Machine-learning estimates, not calculations

ML-HSE06 predicts that a complex of Ga replacing an Al atom and Sn replacing an Al atom in alpha-Al2O3 in R-3c has a pair binding energy for a Fermi level at the conduction band's bottom of -0.22 eV.
ML-HSE06 gives Lu on La's site next to W on Al's site in rhombohedral LaAlO3 a fixed-charge binding energy (q = -1) of 0.16 eV.
surrogate HSE06 predicts that the Ga_C-Te_C pair in 4H-SiC (remark: shallow levels aren't counted) has a location of ε(+3/+2) above the valence band edge of 0.1 eV.
ML-estimated HSE06 predicts that Ge on In's site next to a vacancy of In in zinc-blende InP (remark: shallow levels aren't counted) has a ε(0/-1) above the valence band maximum of 0.43 eV.
estimated r2SCAN gives the interstitial N atom in the 0 charge state in GaP in F-43m (zinc-blende) a migration enthalpy of 1.33 eV.
ML-predicted HSE06 predicts that the Lu_Ga-Mn_Ga complex in wurtzite GaN has a binding energy (positive if they attract) (Lu_Ga(0) + Mn_Ga(0) → Lu_Ga–Mn_Ga(0)) of 0.22 eV.
ML-HSE06 predicts that a complex of the F-on-O substitution and Be substituting for Zr at nearest-neighbour separation in monoclinic ZrO2 has a binding energy (positive if they attract) (Be_Zr(0) + F_O(+1) → Be_Zr–F_O(+1)) of 0.57 eV.
ML-predicted HSE06 gives a complex of Ca at a Zr site and K on the Hf site in Hf0.5Zr0.5O2 in hafnia's polar orthorhombic form, with Hf and Zr in alternate (001) planes (remark: shallow levels aren't counted) a (0/-1) level measured from the valence band maximum of 1.06 eV.